Ca in the Ti matrix (T = 400 K) | ML-DFT (r2SCAN) | segregation free energy at grain boundaries (ΔF_seg) -0.4 eV
I in the Ag matrix (T = 700 K) | ML-DFT (r2SCAN) | segregation free energy at grain boundaries (ΔF_seg) -0.6 eV
Ba-doped hcp-Co at 850 K | ML-DFT (r2SCAN) | segregation free energy at grain boundaries (ΔF_seg) -2.0 eV
N in the Cu matrix (T = 700 K) | ML-DFT (r2SCAN) | segregation free energy at grain boundaries (ΔF_seg) -0.6 eV
Cd in hcp Co at 650 K | ML-DFT (r2SCAN) | segregation free energy at grain boundaries (ΔF_seg) -0.6 eV
Hg in the Rh matrix (T = 600 K) | ML-DFT (r2SCAN) | segregation free energy at grain boundaries (ΔF_seg) -0.7 eV
P in the Ru matrix (T = 650 K) | ML-DFT (r2SCAN) | segregation free energy at grain boundaries (ΔF_seg) -1.4 eV
La in the Ni matrix (T = 650 K) | ML-DFT (r2SCAN) | segregation free energy at grain boundaries (ΔF_seg) -2.2 eV
Sr-doped hcp-Co at 400 K | ML-DFT (r2SCAN) | segregation free energy at grain boundaries (ΔF_seg) -1.9 eV
B in the W matrix (T = 900 K) | ML-DFT (r2SCAN) | segregation free energy at grain boundaries (ΔF_seg) -3.4 eV
H in the Ti matrix (T = 500 K) | ML-DFT (r2SCAN) | segregation free energy at grain boundaries (ΔF_seg) 0.0 eV
Sn in the Ag matrix (T = 900 K) | ML-DFT (r2SCAN) | segregation free energy at grain boundaries (ΔF_seg) -0.1 eV
Ga in Ti at 900 K | ML-DFT (r2SCAN) | segregation free energy at grain boundaries (ΔF_seg) -0.3 eV
Br in the Cu matrix (T = 550 K) | ML-DFT (r2SCAN) | segregation free energy at grain boundaries (ΔF_seg) -1.1 eV
H in the Ir matrix (T = 750 K) | ML-DFT (r2SCAN) | segregation free energy at grain boundaries (ΔF_seg) -0.5 eV
In in the Al matrix (T = 650 K) | ML-DFT (r2SCAN) | segregation free energy at grain boundaries (ΔF_seg) -0.5 eV
P in the Co matrix (T = 500 K) | ML-DFT (r2SCAN) | segregation free energy at grain boundaries (ΔF_seg) -0.9 eV
La in the Mo matrix (T = 500 K) | ML-DFT (r2SCAN) | segregation free energy at grain boundaries (ΔF_seg) -2.2 eV
Cl-doped hcp-Co at 400 K | ML-DFT (r2SCAN) | segregation free energy at grain boundaries (ΔF_seg) -1.1 eV
Li in the Al matrix (T = 500 K) | ML-DFT (r2SCAN) | segregation free energy at grain boundaries (ΔF_seg) -0.2 eV
V in Al at 600 K | ML-DFT (r2SCAN) | segregation free energy at grain boundaries (ΔF_seg) -0.2 eV
Te in Cu at 400 K | ML-DFT (r2SCAN) | segregation free energy at grain boundaries (ΔF_seg) -1.0 eV
Cd in the Mo matrix (T = 600 K) | ML-DFT (r2SCAN) | segregation free energy at grain boundaries (ΔF_seg) -1.0 eV
In in the Mo matrix (T = 550 K) | ML-DFT (r2SCAN) | segregation free energy at grain boundaries (ΔF_seg) -0.9 eV
C in the Ni matrix (T = 800 K) | ML-DFT (r2SCAN) | segregation free energy at grain boundaries (ΔF_seg) -0.8 eV
Be in Ir at 750 K | ML-DFT (r2SCAN) | segregation free energy at grain boundaries (ΔF_seg) -0.7 eV
H in Ti at 450 K | ML-DFT (r2SCAN) | segregation free energy at grain boundaries (ΔF_seg) 0.0 eV
Hg in the Ir matrix (T = 550 K) | ML-DFT (r2SCAN) | segregation free energy at grain boundaries (ΔF_seg) -1.0 eV
Re in the Ni matrix (T = 850 K) | ML-DFT (r2SCAN) | segregation free energy at grain boundaries (ΔF_seg) -0.2 eV
Hg in the W matrix (T = 600 K) | ML-DFT (r2SCAN) | segregation free energy at grain boundaries (ΔF_seg) -1.8 eV
H in the Ag matrix (T = 500 K) | ML-DFT (r2SCAN) | segregation free energy at grain boundaries (ΔF_seg) 0.0 eV